ML-r2SCAN with HSE06 band edges predicts that Se on S's site in TlVS3 (Pnma) (in the growth that favours it most) (remark: further charges may be stable) has a formation energy with Fermi level in mid gap of 0.15 eV.
ML-DFT (r2SCAN) predicts that the (0001) surface of Sr2Ge (P63/mmc) has a surface energy of 0.53 J/m2.
ML-hybrid DFT (HSE06) gives a vacancy on the Sb sublattice in GaSSb (Pbam) (remark: further charges may be stable) a transition level above valence band (0/-1) of 0.64 eV.
ML-r2SCAN+rVV10 predicts that amorphous Al53Ga47 oxide (remark: a learned potential made the glass) has a Young's modulus of 137 GPa.